Estimates, from a fitted model

Columns: ML-estimated elastic stiffness c_44 [GPa]; ML-estimated enthalpy of formation [eV/atom]
NaAg$_3$SI$_2$, 7.3 -0.54
CS, 1.29 0.37
hexagonal YP$_2$ (yttrium phosphide) [No. 191], 48.8 -1.2
intermetallic Mg$_7$Pd$_3$, 26.3 -0.48
SbTb$_7$, 28.1 -0.41
F$_2$, 1.66 -0.22
Ca0.8La0.2, 14.8 -0.03
KLuO$_2$ (potassium lutetium oxide), 44.5 -3.1
Ti$_2$SiC$_3$, 111 -0.56
Se3Ge, 13.8 -0.23
YbAs$_{0.05}$P$_{0.95}$O$_4$, 81 -3.2
Mo$_3$Cd$_{5.66}$Te$_{1.34}$ (molybdenum cadmium telluride), 41.4 0.03
Ni2Sn [Fm-3m], 46.7 -0.22
MgTa$_2$Pb$_3$O$_9$ (magnesium tantalum lead oxide), 76 -2.4
LiBiSe$_2$ (lithium bismuth selenide), 20.9 -0.73
Ni$_{0.42}$Co$_{0.6}$O$_2$ (nickel cobalt oxide), 25.7 -0.9
CrPd0.9Pt2.1, 103 -0.20
PV$_3$, 108 -0.70
cesium hexafluorotantalate, 3.71 -3.4
K$_2$SBr$_6$, 9.4 -0.9
intermetallic Ti$_{1.15}$Sn$_{0.85}$, 62 -0.48
sodium erbium fluoride, 32.7 -4.0
intermetallic Cr$_3$Pb, 58 0.21
S$_{1.49}$In$_{0.51}$, 12.8 -0.51
Fe0.48Ni0.52, 116 -0.06
ErNi2Lu2C, 38.8 -0.53
Zn0.996Sb0.004O [P63mc], 40.6 -1.8
intermetallic TaMn, 101 -0.17
MoLi2, 13.8 0.13
BaTbTlCuSe$_5$, 19.2 -1.2
intermetallic Zr$_{17}$Ga$_{31}$, 68 -0.63
Br$_6$Rb$_2$Se, 9.4 -1.0